crystal  space group  system  functional  remark  result
cubic strontium manganese tin oxide Sr2MnSnO6  Fm-3m, #225  -  ML-r²SCAN+rVV10  -  rigidity modulus 113 GPa
tetragonal zirconium aluminum nitride Zr8Al2N11  P4_2/mnm, #136  (101) slab  ML-RPBE  -  RPBE ΔE_ads(*O) -1.60 eV
triclinic calcium magnesium gallium sulfide Ca3Mg3Ga4S12  P-1, #2  -  ML-r²SCAN  -  isotope-pure κph at T = 300 K, averaged over directions (BTE, r2SCAN) 1.38 W/mK
triclinic C12H13N5O2  P-1, #2  (-111) slab, from the bulk band edges  ML-r²SCAN+rVV10  -  ionization potential 5.61 eV
non-crystalline (HfO2)0.868(Al2O3)0.058(TiO2)0.074  -  -  ML-r²SCAN+rVV10  a learned potential made the glass  mass density 8.63 g/cm^3
Ta  Im-3m  dilute P solute  ML-r²SCAN  -  enthalpy of dissolution of the solute from its elemental form -0.73 eV
CsDy2Cl7  Pnma  -  ML-r²SCAN+rVV10  -  rigidity modulus 11.5 GPa
V15C8P  Cm  -  ML-r²SCAN  -  estimated bandgap energy 0.00 eV
non-crystalline (Nb2O5)0.622(La2O3)0.18(ZrO2)0.198  -  -  ML-r²SCAN  a learned potential made the glass  static dielectric constant 23.3
non-crystalline (Al2O3)0.55(TeO2)0.45  -  -  ML-r²SCAN+rVV10  a learned potential made the glass  mass density 4.12 g/cm^3
rhombohedral manganese palladium sulfide Mn3PdS8  R-3m, #166  calculated at 300 K  ML-r²SCAN+rVV10  -  lattice thermal conductivity κl in the absence of isotopic disorder 25.5 W/mK
non-crystalline Si0.52Y0.26Ta0.22O1.416N0.376  -  -  an ML model of a learned potential  -  mass density 4.60 g/cm^3